Estimates, from a fitted model

# ML-estimated Debye θ [K]; ML-estimated thermal conductivity [W/(m K)]
BiPdCa (P6₃mc, #186) 195 16.4
TiNbVCo 364 21.2
BiTlMn (P4/nmm, #129) 126 4.80
Ni₂LaN₂ 431 12.5
Mg₂Sm₅O (I4/mcm, #140) 216 2.83
Mo₄Ga₁₈.₂₁S₂.₇₉ 289 4.65
RbAgSe 176 0.88
F₂ 157 2.33
IrSnLu 238 11.2
KMgSn 220 1.70
In₄Na₂Sr 207 14.6
Imm2 RbClO2 185 1.40
NiTa₃ 295 10.5
Eu₂Ce 120 2.76
Tm₁₂Fe₂.₉Pb₂.₁ 201 1.00
PdC 352 26.4
K₃B₅Ru₉ 340 15.8
manganese hexafluorosilicate (MnSiF₆) 393 2.45
NiMn₂Sr₂P₂O₂ (I4/mmm, #139) 317 3.22
Ni₀.₈₅V₂S₀.₂₅Se₃.₇₅ 280 2.25
TlAu₂Si₂ (Cmcm, #63) 192 26.1
Fe₈Al₃Gd 427 12.5
Ag₂Cd₃Se₄S₁₂ 194 0.79
ReNiLaSrO₇ 376 1.82